None of the values below was calculated or measured; each is a machine-learned estimate of what the named method would yield. Some random noise has been added.

According to estimated r2SCAN, the minimum segregation energy (interface minus semiconductor interior, at the most favourable site) for an interface between Re and Si(111) containing S at a site normally held by Si (remark: an idealized interface) equals -1.9 eV.
In estimated r2SCAN, the interfacial dopant segregation energy associated with an extra Sc atom between lattice sites at the interface that Ge(001) forms with HfGe2 (remark: an idealized interface) is -2.1 eV.
Note on the V5Si3/Ge(001) heterointerface hosting the Sc_i defect (remark: an idealized interface): bulk-to-interface segregation energy with estimated r2SCAN is -3.01 eV.
Estimated r2SCAN puts the interfacial segregation energy for an interface between ScGe and SiGe(110) containing an interstitial Cr atom (remark: an idealized interface) at about -1.1 eV.
Here the segregation energy (final minus initial energy as the dopant leaves the semiconductor interior for the best interface site) for interstitial Ti at the buried interface of Ta2Ni-covered Si(001) (remark: an idealized interface) is given by estimated r2SCAN as -1.95 eV.
For the energy of segregation (dopant at the optimal interface site minus dopant in the semiconductor) for B occupying one Ge site located at the Ge(001)/Rh (fcc) boundary (remark: an idealized interface), the estimated r2SCAN value is about -0.3 eV.
This section concerns the Zn (hcp)/Si(110) interface with As occupying one Si site (remark: an idealized interface), whose best-site segregation energy in estimated r2SCAN is about -1.1 eV.
With exchange and correlation described by estimated r2SCAN, the interfacial segregation energy for an interstitial Au atom at the plane of contact between ScGe and Si(110) (remark: an idealized interface) is -3.27 eV.
In estimated r2SCAN, the segregation energy (minimum dopant energy over interface sites minus its energy within the semiconductor) associated with a single Sc interstitial at the plane of contact between Ti2In5 and Si(111) (remark: an idealized interface) is about -1.9 eV.
We consider an interstitial Zn atom at the plane of contact between Nb and SiGe(110) (remark: an idealized interface), for which the estimated r2SCAN interfacial dopant segregation energy is -2.8 eV.
When interstitial H at the V3Si (A15)/SiGe(001) interface (remark: an idealized interface) is treated with estimated r2SCAN, the best-site segregation energy is -1.3 eV.
We consider an interface between alpha-FeSi2 and SiGe(001) containing substitutional P on the Si site (remark: an idealized interface), for which the estimated r2SCAN segregation energy (negative when the best interface site is more stable than a site inside the semiconductor) is -1.0 eV.
What does estimated r2SCAN give for the bulk-to-interface transfer energy (dopant energy at the best interface site minus that in the semiconductor) of an extra Hf atom between lattice sites where amorphous La2O3 meets Si(001) (remark: an idealized interface; a learned potential made the glass)? about -1.9 eV.
The segregation energy (negative when the best interface site is more stable than a site inside the semiconductor) for Cu at an interstitial site at the boundary between Si(110) and a film of EuSi2 (remark: an idealized interface), according to estimated r2SCAN, is -1.7 eV.
